# Output of a DFT surrogate for known or invented materials

We ran ML-r2SCAN+rVV10 on Pr6OsBr10 in P-1 and found that its hole mass is 2.65 m_e.

When Sn2(AsF6)(HF2)F2 in P-1, #2 is calculated with ML-r2SCAN+rVV10, the hole mass is 3.8 m_e.